These calculated values have been blurred a little, so none is exact

## monoclinic HfO2, F substituting for O next to In at a site normally held by Hf
approximate HSE06 results
transition level above valence band (0/-2): 5.48 eV

## monoclinic ZrO2, extra O atom between lattice sites as a nearest neighbour of a single Nb atom replacing Zr
approximate HSE06 results
remark: Nb_Zr–O_i(+1) is lower with its parts further apart
binding energy (positive if they attract) (Nb_Zr(+1) + O_i(0) → Nb_Zr–O_i(+1)): -0.38 eV

## 4H-SiC, single N atom replacing C as a nearest neighbour of a vacancy left by a missing Si atom
approximate HSE06 results
remark: N_C–v_Si can rearrange into a lower defect; v_Si(-4) may not be converged; v_Si can rearrange into a lower defect
defect-pair binding energy for N_C(+1) + v_Si(-4) → N_C–v_Si(-3): 3.31 eV

## rock-salt MgO, extra, interstitial H atom beside a Na_Mg substitution
approximate HSE06 results
energy gain upon Na_Mg(-1) + H_i(-1) → Na_Mg–H_i(-2): 0.32 eV

## zinc-blende CdTe, -1 state of Br_i
approximate r2SCAN results
migration energy (in all three dimensions): 0.29 eV

## bixbyite Y2O3, single Si atom replacing Y in the first coordination shell of N occupying one O site
approximate HSE06 results
ε(+1/0) referenced to the valence band edge: 2.7 eV

## rutile GeO2, Sb on Ge's site next to interstitial H
approximate HSE06 results
remark: at or just beyond a band edge in HSE06
+2/0 level relative to the VBM: 3.67 eV

## β-Ga2O3 (C2/m), nearest-neighbour pair of one C atom in place of a host O atom and the Ga_i defect
approximate HSE06 results
remark: C_O–Ga_i(+6) may not be converged
binding energy of the pair in charge state +6: -1.2 eV

## CaF2 (Fm-3m), single Na atom replacing Ca directly beside a single La atom replacing Ca
approximate HSE06 results
binding energy (positive if they attract) (La_Ca(0) + Na_Ca(-1) → La_Ca–Na_Ca(-1)): 0.37 eV

## Hf0.5Zr0.5O2 in hafnia's polar orthorhombic form, with Hf and Zr in alternate (001) planes, Al_Zr-N_O complex
approximate HSE06 results
remark: the host may rearrange around Al_Zr–N_O(+4); the host may rearrange around N_O(+5); N_O(+5) may not be converged
binding energy of the +4 complex: 2.93 eV

## quartz (SiO2) (P3221), aluminum atom occupying a silicon site paired with boron on the silicon site
approximate HSE06 results
remark: the host may rearrange around Al_Si–B_Si(0)
binding energy (positive if they attract) (between neutral defects): 1.09 eV

## α-Al2O3, complex of F at an O site and F on the O site
approximate HSE06 results
binding energy (positive if they attract) (F_O(-1) + F_O(+1) → F_O–F_O(0)): 1.34 eV